Estimated by a model fitted to DFT

formula & functional & remark & result \\
\hline
DyH2(111)/MnIr(110) interface & ML-estimated r2SCAN+rVV10 & - & work of interfacial separation 2.77 J/m² \\
Ni3Si(111)/CuS(0001) interface & ML-estimated r2SCAN+rVV10 & - & work of interfacial separation 1.99 J/m² \\
SrMg2Bi2(0001)/NaBr(100) interface & ML-estimated r2SCAN+rVV10 & - & work of interfacial separation 0.43 J/m² \\
Ru(0001)/Bi3Se4(0001) interface & ML-estimated r2SCAN+rVV10 & - & work of interfacial separation 2.35 J/m² \\
NbB2(11-20)/VB2(10-11) interface & ML-estimated r2SCAN+rVV10 & - & work of interfacial separation 3.56 J/m² \\
CuAu(001)/InSe(0001) (P63/mmc) interface & ML-estimated r2SCAN+rVV10 & this method failed a lab check: work of separation & work of interfacial separation 1 J/m² \\
Au(110)/Bi2O2Te(103) interface & ML-estimated r2SCAN+rVV10 & this method failed a lab check: work of separation & work of interfacial separation 1.19 J/m² \\
I41/amd YSi2(001) on I4/mcm TiSb2(110) & ML-estimated r2SCAN+rVV10 & - & work of interfacial separation 1.86 J/m² \\
Al-terminated AlB2(0001)/Pd(001) interface & ML-estimated r2SCAN+rVV10 & this method has passed no lab check, and failed one on pairs that react & work of separation (WoS) 5.36 J/m² \\
Au(111)/CaSnF6(11-20) interface & ML-estimated r2SCAN+rVV10 & this method failed a lab check: work of separation & work of interfacial separation 0.38 J/m² \\
Mo2B(211)/Fe(110) interface & ML-estimated r2SCAN+rVV10 & - & work of interfacial separation 5.19 J/m² \\
Sb2Te2Se(0001)/AgAlTe2(110) interface & ML-estimated r2SCAN+rVV10 & - & work of interfacial separation 0.2 J/m² \\
NiAs(10-10)/TiSe2(0001) interface & ML-estimated r2SCAN+rVV10 & - & work of interfacial separation 0.36 J/m² \\
Sn(101)/LaNi2(111) interface & ML-estimated r2SCAN+rVV10 & - & work of interfacial separation 2.48 J/m² \\
GdVO4(100)/CaSO4(001) interface & ML-estimated r2SCAN+rVV10 & - & work of interfacial separation 0.73 J/m² \\
NaInSe2(10-11)/InSe(0001) (P63/mmc) interface & ML-estimated r2SCAN+rVV10 & - & work of interfacial separation 0.22 J/m² \\
Cu(100)/ZrPtGe(001) interface & ML-estimated r2SCAN+rVV10 & - & work of interfacial separation 3.35 J/m² \\
AuZn(111)/RhTe(10-10) interface & ML-estimated r2SCAN+rVV10 & - & work of interfacial separation 1.5 J/m² \\
Be(0001) on SrF2(111) (fluorite structure) & ML-estimated r2SCAN+rVV10 & this method failed a lab check: a work of adhesion's change between two substrates & work of separation (WoS) 0.46 J/m² \\
TiAl3(001)/TiSi2(111) (Fddd) interface & ML-estimated r2SCAN+rVV10 & - & work of interfacial separation 3.02 J/m² \\
Mo2N(100)/Ti2O(01-11) interface & ML-estimated r2SCAN+rVV10 & - & work of interfacial separation 3.7 J/m² \\
YbSi2(10-11)/Pd4Se(110) interface & ML-estimated r2SCAN+rVV10 & - & work of interfacial separation 3.66 J/m² \\
Fm-3m Pb(111) on I4/mcm Hf2Ge(112) & ML-estimated r2SCAN+rVV10 & - & work of interfacial separation 2.1 J/m² \\
F-43m InP(110) on Pm-3m BaZrO3(100) & ML-estimated r2SCAN+rVV10 & - & work of interfacial separation 0.7 J/m² \\